Surrogate-model predictions

hafnon (HfSiO4), C_Si-Cu_Si pair | ML-DFT-HSE06 (remark: shallow levels aren't counted) | ε(3-/2-) − Ev: 3.87 eV
diamond cubic Si (Fd-3m), Ag on Si's site next to interstitial F | surrogate DFT-HSE06 (remark: shallow levels aren't counted) | ε(0/1+) − Ev: 0.44 eV
wurtzite AlN (P63mc, hexagonal), W_Al-H_i pair | estimated DFT-HSE06 (remark: shallow levels aren't counted) | ε(0/1+) − Ev: 3.22 eV
α-quartz GeO2 (P3121), Ti on Ge's site next to interstitial C | ML-estimated DFT-HSE06 (remark: shallow levels aren't counted) | ε(1+/2+) − Ev: 3.09 eV
rutile TiO2 (P42/mnm), Li on Ti's site next to Re on Ti's site | estimated DFT-HSE06 (remark: shallow levels aren't counted) | ε(1-/0) − Ev: 2.21 eV
α-quartz SiO2 (P3221, trigonal), Fe at the Si position paired with the vanadium interstitial | ML-estimated DFT-HSE06 (remark: shallow levels aren't counted) | ε(1+/2+) − Ev: 0.16 eV
hexagonal La2O3, V_La-Fe_i pair | surrogate DFT-HSE06 (remark: shallow levels aren't counted) | ε(3-/2-) − Ev: 4.22 eV
wurtzite GaN, P_N-Si_N pair | ML-DFT-HSE06 (remark: shallow levels aren't counted) | ε(1+/2+) − Ev: 0.64 eV